{"formula": "amorphous Si-Na-Mg-O (cation ratio Si:Na:Mg = 80:14:6)", "xc": "ML-r2SCAN+rVV10", "remark": "a learned potential made the glass", "Young's modulus [GPa]": 63}